ML-DFT (PBEsol) gives a hexagonal GaMg2La(11-20) slab (space group P6_3/mmc) a workfunction of 3.53 eV.

ML-HSE06 hybrid DFT gives monoclinic BiMg2Y2O2F9 (space group Cc) an estimated band gap of 6.04 eV.

ML-r2SCAN meta-GGA gives Mg4GaSn (space group P4/mmm) a Drude plasma frequency of 4.16 eV.

ML-r2SCAN+rVV10 gives bilayer Cr3Te4 (remark: this method failed a lab check) a W_sep of 0.390 J m⁻².

ML-r2SCAN+rVV10 with HSE06 band edges predicts that ThO2 (111) on a SrSi6N8 (110) substrate, fit 2 has a valence-band edge of ThO2 above that of SrSi6N8 of -1.70 eV.

ML-r2SCAN with HSE06 band edges gives N on S's site in Sb4Mo2WSe7S5 (space group P-1) (remark: further charges may be stable) an E(−/0) - E_VBM of 0.15 eV.

ML-r2SCAN meta-GGA gives a dilute Pt solute in cubic Ir (space group Fm-3m) a dissolution energy from the elemental solute of 0.26 eV.

ML-r2SCAN+rVV10 with HSE06 band edges predicts that P-6m2 MoP(10-10) on P21/c Sr2B2O5(001) (remark: this method failed a lab check) has an n-type barrier height of 2.59 eV.

ML-r2SCAN+rVV10 with HSE06 band edges predicts that cubic CuI (110) contacted by IrGe (001) (remark: this method failed a lab check) has an n-type barrier height of 1.87 eV.

ML-r2SCAN+rVV10 with HSE06 band edges predicts that AlInN2 (010) [wurtzite (10-10)] on a Ba4As2O (001) substrate has a valence-band edge of AlInN2 above that of Ba4As2O of -1.32 eV.

ML-r2SCAN meta-GGA predicts that a tetragonal LaSi2(105) slab (space group I4_1/amd) has a r²SCAN adsorption energy of H of -0.08 eV.

ML-r2SCAN with hybrid band edges gives a-La0.6Si0.4O1.46N0.16/GaN (remark: a learned potential made the glass; this method failed a lab check) a conduction band offset (barrier for electrons) of 2.30 eV.

ML-r2SCAN+rVV10 gives orthorhombic W6BiTa17 (space group C222_1) a formation energy of 0.01 eV atom⁻¹.

ML-r2SCAN meta-GGA predicts that melt-quenched amorphous tantalum calcium oxide (Ca/(Ta+Ca) = 0.45) (remark: a learned potential made the glass) has a static dielectric constant of 15.5.

ML-r2SCAN+D3 predicts that melt-quenched amorphous Ge–Sb (11 at.% Ge and 89 at.% Sb) (remark: a learned potential made the glass) has a ΔE_f of -0.01 eV atom⁻¹.

ML-r2SCAN+rVV10 predicts that rhombohedral H26C28N3 (space group R-3) has an estimated band gap of 0.33 eV.